compound & symmetry & theory & remark & result \\
\hline
LiInSi2As4 & P-1, triclinic & ML-DD-RSH-CAM with spin-orbit coupling & - & estimated energy gap 1.55 eV \\
Nb5Rh6Au & Immm & ML-r2SCAN & without LO-TO splitting & highest Γ-point phonon frequency 242 cm^-1 \\